Compound & Symmetry & Theory & Lowest plasma frequency [eV] \\
\hline
Ir7 Ni42 Sc5 W14 Y3 & I4/mmm & ML-DFT-r2SCAN & 1.37 \\
Cr$_{2}$RhPt intermetallic & Pmm2 & ML-DFT-r2SCAN & 2.89 \\
Mg4AuIn & Pmmm & ML-DFT-r2SCAN & 5.59 \\
barium palladium gallium germanide (BaPdGa$_{2}$Ge) & I4mm & ML-DFT-r2SCAN & 4.41 \\